Estimates for ideal, clean interfaces

film of Y4C5(010) [Pbam] on La2BiO2(101) [I4/mmm] by ML-estimated r2SCAN+rVV10 -> work of separation 1.6 J/m^2
film of ZrTe2(0001) [P-3m1] on CdS(111)A [F-43m] by ML-estimated r2SCAN+rVV10 (remark: this method failed a lab check: work of separation) -> work of separation 0.4 J/m^2
Pt(111) on C-ended WC(0001) (tungsten carbide structure) by ML-estimated r2SCAN+rVV10 (remark: this method has passed no lab check, and failed one on pairs that react) -> work of separation 4.7 J/m^2
film of TaP(001) [I4_1md] on SrY2O4(001) [Pnma] by ML-estimated r2SCAN+rVV10 (remark: this method failed a lab check: work of separation) -> work of separation 2.5 J/m^2
film of Cu3Au(110) [Pm-3m] on Ba2ZnBi2(110) [Ibam] by ML-estimated r2SCAN+rVV10 (remark: this method failed a lab check: work of separation) -> work of separation 1.3 J/m^2
I4/mmm ZrH2(101) on Cmce Ga(001) by ML-estimated r2SCAN+rVV10 -> work of separation 1.8 J/m^2
film of Nb3Pt(100) [Pm-3n] on ScS(100) [Fm-3m] by ML-estimated r2SCAN+rVV10 -> work of separation 2.3 J/m^2
film of TiSi2(010) [Fddd] on Al(111) [Fm-3m] by ML-estimated r2SCAN+rVV10 -> work of separation 2.5 J/m^2
film of Gd2BiO2(001) [I4/mmm] on PtP2(100) [Pa-3] by ML-estimated r2SCAN+rVV10 (remark: this method failed a lab check: work of separation) -> work of separation 2.8 J/m^2
film of Pt(110) [Fm-3m] on NbSi2(10-10) [P6_222] by ML-estimated r2SCAN+rVV10 -> work of separation 6.2 J/m^2
film of Pm(0001) [P6_3/mmc] on AlSb(110) [F-43m] by ML-estimated r2SCAN+rVV10 (remark: this method failed a lab check: work of separation) -> work of separation 1.9 J/m^2
Fm-3m Pd(111) on Pnma PtGe(001) by ML-estimated r2SCAN+rVV10 -> work of separation 3.3 J/m^2